Calculated results with some random noise added

compound & symmetry & case & method & remark & result \\
\hline
monoclinic ZrO2 & P21/c & Cl on O's site next to Ta on Zr's site & approximate DFT-HSE06 & - & charge-state transition level (4+/2+) referenced to the VBM 0.38 eV \\
molybdenite (molybdenum disulfide) & P6_3/mmc & F dopant on a S site (FS) & approximate DFT-HSE06 & - & charge-state transition level (1+/0) referenced to the VBM 0.36 eV \\
hafnium oxide (HfO2) & Pca2_1 & pair made of a Hf monovacancy and an O monovacancy (VHf–VO) & approximate DFT-HSE06 & the host may rearrange around v_Hf–v_O(+1); the host may rearrange around v_Hf–v_O(0) & charge-state transition level (1+/0) referenced to the VBM 1.54 eV \\
aluminum nitride (AlN) & - & pair made of a Ge dopant on an Al site and a N monovacancy (GeAl–VN) & approximate DFT-HSE06 & Ge_Al–v_N(+4) may not be converged; at or just beyond a band edge in HSE06 & charge-state transition level (4+/3+) referenced to the VBM 0.22 eV \\
beta-gallium oxide & C2/m & pair made of a Si dopant on a Ga site and a Ti dopant on a Ga site (SiGa–TiGa) & approximate DFT-HSE06 & - & charge-state transition level (2+/1+) referenced to the VBM 3.24 eV \\
4H-silicon carbide & P6_3mc & pair made of a Mg dopant on a Si site and a P dopant on a Si site (MgSi–PSi) & approximate DFT-HSE06 & - & charge-state transition level (1+/0) referenced to the VBM 0.21 eV \\
α-quartz silica & P3_221 & pair made of a Zr dopant on a Si site and the O self-interstitial (Zr_Si–O_i) & approximate DFT-HSE06 & - & charge-state transition level (1+/0) referenced to the VBM 1.68 eV \\
cubic Y2O3 & Ia-3 & Ge on Y's site next to interstitial O & approximate DFT-HSE06 & Ge_Y–O_i(-1) is lower with its parts further apart & charge-state transition level (1+/1-) referenced to the VBM 2.31 eV \\
wurtzite GaN & P63mc & C on N's site next to Mn on Ga's site & approximate DFT-HSE06 & - & charge-state transition level (0/1-) referenced to the VBM 1.64 eV \\
bixbyite In2O3 & Ia-3 & C on O's site next to Ge on In's site & approximate DFT-HSE06 & at or just beyond a band edge in HSE06 & charge-state transition level (3+/0) referenced to the VBM 2.2 eV \\
α-alumina & - & pair made of a Ge dopant on an Al site and an Al monovacancy (GeAl–VAl) & approximate DFT-HSE06 & Ge_Al–v_Al(-4) may not be converged; Ge_Al–v_Al can rearrange into a lower defect & charge-state transition level (2-/4-) referenced to the VBM 6.71 eV \\
MgO & Fm-3m & Al on Mg's site next to Sc on Mg's site & approximate DFT-HSE06 & - & charge-state transition level (2+/1+) referenced to the VBM 4.8 eV \\
IGZO (InGaZnO4) & P2/m & pair made of a N dopant on an O site and a Ga monovacancy (NO–VGa), long-range-ordered alloy & approximate DFT-HSE06 & the host may rearrange around N_O–v_Ga(0) & charge-state transition level (0/3-) referenced to the VBM 3.15 eV \\
zircon (ZrSiO4) & - & pair made of an Al dopant on a Si site and an Al dopant on a Si site (AlSi–AlSi) & approximate DFT-HSE06 & the host may rearrange around Al_Si–Al_Si(+1) & charge-state transition level (1+/0) referenced to the VBM 0.58 eV \\
hexagonal boron nitride & - & pair made of an Al dopant on a B site and B on the N site (AlB–BN) & approximate DFT-HSE06 & - & charge-state transition level (2+/1+) referenced to the VBM 0.89 eV \\
rhombohedral LaAlO3 & R-3c & Si on Al's site next to Sr on La's site & approximate DFT-HSE06 & - & charge-state transition level (1+/0) referenced to the VBM 0.24 eV \\
zinc-blende InP & F-43m & Zn on In's site next to Zn on In's site & approximate DFT-HSE06 & the host may rearrange around Zn_In–Zn_In(0) & charge-state transition level (0/2-) referenced to the VBM 0.29 eV \\